# Estimates from a network trained on simulations

Hf3ZrO8 (P1), Dy_{Hf} defect, growth conditions most conducive to defect formation
functional: ML-r2SCAN with HSE06 band edges
remark: further charges may be stable
defect formation energy at mid-gap: -0.23 eV

Ag2ZnSnS4 (I-4), Ti on Sn's site, in the growth that favours it most
functional: ML-r2SCAN with HSE06 band edges
remark: further charges may be stable
defect formation energy at mid-gap: 0.43 eV

Ba3Al4O9 (P21), interstitial H, in the growth that favours it most
functional: ML-r2SCAN with HSE06 band edges
remark: further charges may be stable
defect formation energy at mid-gap: 0.72 eV

Dy3NiAlS7 (P6_3), Cu_{i} defect, growth conditions most conducive to defect formation
functional: ML-r2SCAN+rVV10 with HSE06 band edges
remark: further charges may be stable
defect formation energy at mid-gap: 1.03 eV

AgZn3GaS5 (P1), Si_{Ga} defect
functional: an ML model of the study of a defect (r2SCAN, against HSE06's band edges)
remark: further charges may be stable
defect formation energy (DFE) with E_F at the center of the band gap, under defect-favoring growth conditions: 0.42 eV

La2ScAlO6 (P2_1/c), Se_{O} defect, growth conditions most conducive to defect formation
functional: ML-r2SCAN with HSE06 band edges
remark: further charges may be stable
defect formation energy at mid-gap: 3.15 eV

As2O3 (P2_1), H_{i} defect
functional: an ML model of the study of a defect (r2SCAN+rVV10, against HSE06's band edges, with one trapped carrier's self-interaction removed)
remark: further charges may be stable
defect formation energy (DFE) with E_F at the center of the band gap, under defect-favoring growth conditions: 1.37 eV

InN (R3m), N_{i} defect, growth conditions most conducive to defect formation
functional: ML-r2SCAN with HSE06 band edges
remark: further charges may be stable
defect formation energy at mid-gap: 2.50 eV

Y2(GeO3)3 (Pnma), V_{Y} defect, growth conditions most conducive to defect formation
functional: ML-r2SCAN with HSE06 band edges
remark: further charges may be stable
defect formation energy at mid-gap: 3.94 eV

Mn4SiSe2 (I4/mmm), Mn_{Se} defect, growth conditions most conducive to defect formation
functional: ML-r2SCAN with HSE06 band edges
remark: further charges may be stable
defect formation energy at mid-gap: 2.41 eV

MoSe2 (P6_3/mmc), Sn_{Se} defect, growth conditions most conducive to defect formation
functional: ML-r2SCAN+rVV10 with HSE06 band edges
remark: further charges may be stable
defect formation energy at mid-gap: 1.94 eV

YCuTeS (P2_1/c), Y_{Cu} defect, growth conditions most conducive to defect formation
functional: ML-r2SCAN with HSE06 band edges
remark: further charges may be stable
defect formation energy at mid-gap: 2.71 eV